| Compound | Space group | Functional | B0 [GPa] |
|---|---|---|---|
| CaDyScSe4 | I41 | ML-r²SCAN | 53 |